Q: What does ML-r2SCAN+U give for the (10-1) face of Sr₂AlMoO₆ (#14) (from the bulk band edges)?
A: The ionization energy is 4.63 eV.

Task: estimate the ML-r2SCAN result for the (110) face of PtHg₃ (#221).
Answer: electron work function 4.28 eV